Calculated results with some random noise added

{"formula": "SnO2", "sg": "P42/mnm", "case": "Mo migration by the interstitial mechanism, rutile, charge +3, unpaired electrons: 3", "xc": "approximate r²SCAN", "remark": "At the lowest form or the saddle a carrier is only weakly bound, and spreads over much of the supercell; If the spin changes on the way, to 1 unpaired electrons, the barrier in r2SCAN could be as low as 1.38 eV; If the spin changes on the way, to 1 unpaired electrons, the barrier in HSE06 could be as low as 1.51 eV", "migration barrier (along [1 0 0]) [eV]": 1.44}
{"formula": "SiC", "sg": "F-43m", "case": "O migration by the vacancy mechanism, 3C, on C's site, paired with a vacancy of C, charge +2", "xc": "approximate r²SCAN", "migration barrier (in all three dimensions) [eV]": 5.05}
{"formula": "GaAs", "sg": "F-43m", "case": "Ru_{i} migration, zinc-blende, q=0, unpaired electrons: 2", "xc": "approximate r²SCAN", "remark": "The search reached its limit of time before it had tried every likely hop, so a lower path is likelier than usual", "migration barrier (in all three dimensions) [eV]": 0.31}
{"formula": "wurtzite GaN", "case": "S-Cd pair (S_{N}–Cd_{Ga})", "xc": "approximate HSE", "binding energy (positive if they attract) (between neutral defects) [eV]": 3.59}
{"formula": "monoclinic HfO2", "sg": "P21/c", "case": "Mg-Ba pair (Mg_{Hf}–Ba_{Hf})", "xc": "approximate HSE", "remark": "the host may rearrange around Ba_Hf–Mg_Hf(-2); the host may rearrange around Ba_Hf(0)", "binding energy (positive if they attract) (Ba_Hf(0) + Mg_Hf(-2) → Ba_Hf–Mg_Hf(-2)) [eV]": 1.97}
{"formula": "2H-WS2", "sg": "P63/mmc", "case": "interstitial H next to interstitial H", "xc": "approximate HSE", "binding energy (positive if they attract) (Fermi level at mid-gap) [eV]": 2.08}
{"formula": "α-Al2O3", "case": "Ga-C pair (Ga_{Al}–C_{O})", "xc": "approximate HSE", "binding energy (positive if they attract) (between neutral defects) [eV]": 0.5}
{"formula": "m-ZrO2", "case": "O-Ge pair (O_{i}–Ge_{Zr})", "xc": "approximate HSE", "binding energy (positive if they attract) (Ge_Zr(0) + O_i(+2) → Ge_Zr–O_i(+2)) [eV]": 0.66}
{"formula": "A-type La2O3", "case": "Hf-Hf pair (Hf_{La}–Hf_{La})", "xc": "approximate HSE", "binding energy (positive if they attract) (Hf_La(-1) + Hf_La(+1) → Hf_La–Hf_La(0)) [eV]": 0.54}
{"formula": "InGaZnO4", "sg": "P2/m", "case": "Mg-Ga pair (Mg_{Zn}–Ga_{Zn}), an ordered alloy", "xc": "approximate HSE", "binding energy (positive if they attract) (Fermi level at mid-gap) [eV]": 0.26}
{"formula": "rutile TiO2", "sg": "P42/mnm", "case": "F incorporated on the O sublattice", "xc": "approximate HSE", "remark": "sensitive to the host's soft mode", "transition level above valence band (+1/0) [eV]": 3.44}
{"formula": "ordered Hf0.5Zr0.5O2", "sg": "Pc", "case": "vacancy-C pair (V_{O}–C_{O}), an ordered alloy", "xc": "approximate HSE", "remark": "the host may rearrange around C_O–v_O(+8); C_O–v_O(+8) may not be converged; the host may rearrange around C_O–v_O(+6); C_O–v_O(+6) may not be converged", "transition level above valence band (+8/+6) [eV]": 2.44}
{"formula": "HfSiO4", "sg": "I41/amd", "case": "oxygen–hafnium divacancy (V_{O}–V_{Hf})", "xc": "approximate HSE", "binding energy (positive if they attract) (between neutral defects) [eV]": 5.86}
{"formula": "c-In2O3", "case": "Si-Mg pair (Si_{In}–Mg_{In})", "xc": "approximate HSE", "remark": "the host may rearrange around Mg_In–Si_In(+2)", "transition level above valence band (+2/+1) [eV]": 0.48}
{"formula": "MgO", "sg": "Fm-3m", "case": "Al on Mg's site next to Li on Mg's site", "xc": "approximate HSE", "binding energy (positive if they attract) (Al_Mg(+1) + Li_Mg(0) → Al_Mg–Li_Mg(+1)) [eV]": 0.23}
{"formula": "C", "sg": "Fd-3m", "case": "P on C's site next to P on C's site", "xc": "approximate HSE", "binding energy (positive if they attract) (Fermi level at the valence band's top) [eV]": -2.26}
{"formula": "2H-WSe2", "sg": "P63/mmc", "case": "H-Re pair (H_{i}–Re_{W})", "xc": "approximate HSE", "remark": "the donor level of Re_W is probably too deep", "binding energy (positive if they attract) (Re_W(0) + H_i(0) → Re_W–H_i(0)) [eV]": 0.55}
{"formula": "diamond cubic Si", "sg": "Fd-3m", "case": "Zn on Si's site next to interstitial Fe", "xc": "approximate HSE", "transition level above valence band (0/-1) [eV]": 0.86}
{"formula": "alpha-Ge", "case": "O-vacancy pair (O_{i}–V_{Ge})", "xc": "approximate HSE", "binding energy (positive if they attract) (Fermi level at the valence band's top) [eV]": 1.15}
{"formula": "wurtzite AlN", "case": "Zn-Ca pair (Zn_{Al}–Ca_{Al})", "xc": "approximate HSE", "binding energy (positive if they attract) (Fermi level at the conduction band's bottom) [eV]": -0.66}
{"formula": "β-Ga2O3", "sg": "C2/m", "case": "vacancy-Be pair (V_{Ga}–Be_{Ga})", "xc": "approximate HSE", "remark": "Be_Ga–v_Ga(-4) may not be converged; Be_Ga–v_Ga can rearrange into a lower defect; v_Ga can rearrange into a lower defect", "binding energy (positive if they attract) (Be_Ga(-1) + v_Ga(-3) → Be_Ga–v_Ga(-4)) [eV]": -1.38}
{"formula": "α-quartz SiO2", "case": "Na-S pair (Na_{i}–S_{O})", "xc": "approximate HSE", "binding energy (positive if they attract) (S_O(0) + Na_i(0) → S_O–Na_i(0)) [eV]": 0.8}
{"formula": "wurtzite ZnO", "case": "Li-N pair (Li_{i}–N_{O})", "xc": "approximate HSE", "remark": "N_O–Li_i(+4) may not be converged", "transition level below conduction band (+4/+1) [eV]": 2.14}
{"formula": "LaAlO3", "sg": "R-3c", "case": "K_{i} migration, rhombohedral, q=+1", "xc": "approximate r²SCAN", "migration barrier (in all three dimensions) [eV]": 1.47}